ML-DFT (r2SCAN) predicts that monoclinic Li3Sr2TaN4(100) surface (space group C2/c) has a predicted E_gap at the surface of 1.66 eV.